Estimates, from a fitted model

For each compound: ML-estimated Poisson ratio; ML-estimated room-temperature thermal conductivity [W/(m K)]; ML-estimated Debye temperature [K]; ML-estimated shear modulus [GPa]; ML-estimated volume per atom [Å³]
La₀.₂Bi₁.₈Se₃, 0.28 0.66 180 20.6 28.5
silver hexafluoroaluminate (Ag₃AlF₆), 0.37 1.02 250 18.6 13.07
CsON5H, 0.32 1.06 180 5.8 15.76
Nd0.9Y0.1, 0.28 9.0 160 16.7 33.8
Rh3C, 0.34 22.1 380 94 11.96
V₀.₈₅Co₀.₁₅P₁.₀₆, 0.21 6.8 610 113 13.30
H₄MgO₆S, 0.27 1.86 480 23.7 9.36